Estimated by a model fitted to DFT

[ML-r²SCAN+rVV10] Gd₂BiO₂ (001) (I4/mmm) with a SrPd₂ (100) (Fd3̄m) overlayer: interfacial work of separation = 2.48 J/m^2
[ML-r²SCAN+rVV10] Ca₂Nb₂O₇ (110) (Fd3̄m) with a SrZrO₃ (110) (Pm3̄m) overlayer: interfacial work of separation = 1.22 J/m^2
[ML-r²SCAN+rVV10] CuAlSe₂ (110) (I4̄2d) with a Ta₂Se₃ (101̄) (P2₁/m) overlayer (remark: this method failed a lab check: work of separation): interfacial work of separation = 0.28 J/m^2
[ML-r²SCAN+rVV10] ZrSe₂ (0001) (P3̄m1) with an Ag₃PS₄ (010) (Pmn2₁) overlayer: interfacial work of separation = 0.28 J/m^2
[ML-r²SCAN+rVV10] AlInAs₂ (001) (P4̄m2) [zincblende (100)] with a Gd₂BiO₂ (001) (I4/mmm) overlayer (remark: this method failed a lab check: work of separation): interfacial work of separation = 1.82 J/m^2
[ML-r²SCAN+rVV10] K₂Se (110) (Fm3̄m) with a Hf₅Ge₃ (101̄0) (P6₃/mcm) overlayer (remark: this method failed a lab check: work of separation): interfacial work of separation = 1.19 J/m^2
[ML-r²SCAN+rVV10] TiIr₃ (100) (Pm3̄m) with a HoMg (110) (Pm3̄m) overlayer: interfacial work of separation = 4.33 J/m^2
[ML-r²SCAN+rVV10] P-6m2 TaN(10-11) on Pnma CaH2(011) (remark: this method failed a lab check: work of separation): interfacial work of separation = 2.36 J/m^2
[ML-r²SCAN+rVV10] wurtzite-type GaN (101̄0) with a Zn (0001) overlayer (remark: this method failed its lab check): interfacial work of separation = 1.32 J/m^2
[ML-r²SCAN+rVV10] Pm-3m TmIn3(100) on Pm-3m NdZn(100): interfacial work of separation = 2.2 J/m^2
[ML-r²SCAN+rVV10] rock salt-type KBr (110) with a Ca (111) overlayer (remark: this method failed a lab check: a work of adhesion's change between two substrates): interfacial work of separation = 0.37 J/m^2
[ML-r²SCAN+rVV10] Pm-3m LaPb3(110) on Im-3m Fe(110): interfacial work of separation = 2.21 J/m^2
[ML-r²SCAN+rVV10] CaS (100) (Fm3̄m) with a Cu₂ZnGeSe₄ (001) (I4̄2m) overlayer: interfacial work of separation = 0.75 J/m^2
[ML-r²SCAN+rVV10] ZnGeN₂ (010) (Pna2₁) with a MoO₃ (100) (Pnma) overlayer: interfacial work of separation = 0.86 J/m^2
[ML-r²SCAN+rVV10] Pnnm NiSb2(010) on R-3m KErS2(0001) (remark: this method failed a lab check: work of separation): interfacial work of separation = 0.3 J/m^2
[ML-r²SCAN+rVV10] Fm-3m Ag(111) on Fm-3m LaMg3(111): interfacial work of separation = 1.96 J/m^2
[ML-r²SCAN+rVV10] Pbcn BiVO4(010) on Pnna GeAsSe(001): interfacial work of separation = 0.35 J/m^2
[ML-r²SCAN+rVV10] I4/mcm Ta2Ni(110) on P63/mmc LiNbO2(0001) (remark: this method failed a lab check: work of separation): interfacial work of separation = 1.46 J/m^2
[ML-r²SCAN+rVV10] RbLaO₂ (0001) (R3̄m) with a NbPd₃ (001) (I4/mmm) overlayer (remark: this method failed a lab check: work of separation): interfacial work of separation = 0.6 J/m^2
[ML-r²SCAN+rVV10] Zn (0001) (P6₃/mmc) with a ZrPtGe (001) (Pnma) overlayer: interfacial work of separation = 2.24 J/m^2
[ML-r²SCAN+rVV10] MoP (101̄0) (P6̄m2) with a Ti₂N (210) (P4₂/mnm) overlayer: interfacial work of separation = 3.71 J/m^2
[ML-r²SCAN+rVV10] LiC (101) (Immm) with a WP₂ (010) (Cmc2₁) overlayer (remark: this method failed a lab check: work of separation): interfacial work of separation = 0.41 J/m^2
[ML-r²SCAN+rVV10] Na₂HgO₂ (001) (I4/mmm) with a ZrB₁₂ (100) (Fm3̄m) overlayer (remark: this method failed a lab check: work of separation): interfacial work of separation = 0.94 J/m^2
[ML-r²SCAN+rVV10] RhSi (111) (P2₁3) with a FePt (001) (P4/mmm) overlayer: interfacial work of separation = 3.88 J/m^2